{"compound": "CeGd3O6", "space_group": "Ia-3", "system": "(111) surface", "method": "ML-r²SCAN", "surface energy [J/m2]": 0.86}
{"compound": "MgO(100) on top of BaAgP(101̄0)", "method": "ML-r²SCAN+rVV10 with HSE06 band edges", "ΔEv (MgO relative to BaAgP) [eV]": -3.18}
{"compound": "tetragonal Ag₂Co₃Cu₃Fe₃Rh", "space_group": "P4₂/mmc", "method": "ML-r²SCAN", "estimated E_gap [eV]": 0.00}
{"compound": "hexagonal RuSc₂Zn₃", "space_group": "P6₃/mmc", "method": "ML-r²SCAN", "shear modulus [GPa]": 49}
{"compound": "hexagonal N₂SiTi₃", "space_group": "P6₃/mmc", "system": "V_N⁰, in the nitrogen-rich limit", "method": "ML-r²SCAN", "defect formation enthalpy ΔHf [eV]": 3.45}
{"compound": "rhombohedral B₆Ba₇O₁₈Zr", "space_group": "R3̄", "system": "Co_Zr", "method": "ML-r²SCAN with HSE06 band edges", "remark": "further charges may be stable", "(0/-) defect level above the top of the valence band [eV]": 1.49}
{"compound": "arsenene monolayer in contact with Ti(0001)", "method": "ML-r²SCAN+rVV10 with HSE06 band edges", "remark": "this method failed a lab check", "n-type barrier height [eV]": 1.14}
{"compound": "orthorhombic Lu₂MoO₆", "space_group": "Immm", "method": "ML-r²SCAN", "estimated E_gap [eV]": 2.11}
{"compound": "orthorhombic In₃SSbSe₂", "space_group": "Pmn2₁", "system": "(100) surface plane, from the bulk band edges", "method": "ML-HSE", "ionization potential [eV]": 5.64}
{"compound": "rhombohedral KSe₂Y", "space_group": "R3̄m", "system": "(101̄1) surface plane, from the bulk band edges", "method": "ML-r²SCAN+rVV10", "ionization potential [eV]": 4.64}
{"compound": "glassy SbSeS (atomic ratio Sb:Se:S = 34:24:42)", "method": "ML-r²SCAN with HSE06's shift", "remark": "a learned potential made the glass; this method failed a lab check", "estimated optical gap E_opt from Tauc extrapolation [eV]": 1.51}
{"compound": "glassy W–Si–Sc–Hf–O–N (18.1 at.% W, 6.5 at.% Si, 5.5 at.% Sc, 2.3 at.% Hf, 43.3 at.% O and 24.4 at.% N)", "method": "ML-r²SCAN", "remark": "a learned potential made the glass", "ε(0)": 14.6}